Rough figures, taken from calculations and perturbed at random.

Entry for the Al_Zr–W_Hf complex in hafnium zirconium oxide HfZrO4 (Pc, ordered arrangement of the alloy atoms): approximate HSE06 transition level above valence band (-1/-2) = 4.84 eV.
With the approximate r²SCAN functional, the top of the highest hop in which the guest moves for diffusion of the Cr_Ru-V_Ru complex in Ru works out to about 1.99 eV.
When the GaAs0.25P0.75/GaP heterojunction (substrate: AlP0.9375Sb0.0625(110)) is treated with approximate HSE06 + SOC, the hole barrier from the first layer into the second is 0.08 eV.
Question: For Al replacing Si in atomic layer 3 of the interface between amorphous Ti0.50(Si,Ge)0.50 and Si0.5Ge0.5 (site 1, coordinated to 1 Ge and 3 Si, wide sample 3), what is the shift of the electron barrier in approximate r²SCAN (VASP, unrelaxed)? Answer: about 0.12 eV.
Approximate HSE06 + SOC segregation energy from the bulk for the As-for-Ge substitution at plane 4, site 3 (2 Ge + 2 Si coordination) in a-Ti0.50(Si,Ge)0.50-on-Si0.5Ge0.5 contact sample 22: about -0.4 eV.
With the approximate r²SCAN+rVV10 with HSE06 band edges functional, the conduction offset (film less substrate) for P-3m1 HfS2(0001) on Ia-3 Dy2O3(110) (remark: 4f levels left out) works out to about -4.51 eV.
System: crystalline Ta3Ni on top of amorphous Al2O3, interfacial oxygen 4.5 nm⁻² (remark: a learned potential made the glass); functional: approximate r²SCAN; unrelaxed work of separation: about 2.50 J/m².
Our approximate HSE06 estimate of the segregation energy (from the interior of Si) for the Si0.5Ge0.5/Si(110) heterojunction with P on an interfacial Ge or Si site (impurity sheet density 1.19×10¹⁴ cm⁻²) (remark: the alloy is an ordered stand-in) is 0.01 eV.
Result for the Si (111)/TaSi2 interface, with Sn segregation (remark: this method failed its lab check), approximate r²SCAN with HSE06 band edges level, hole barrier: 0.93 eV.
Question: For diffusion of the Cu_Zr-V_Zr complex in rock-salt ZrN (Fm-3m), what is the top of the highest hop in which the guest moves in approximate r²SCAN? Answer: about 3.0 eV.
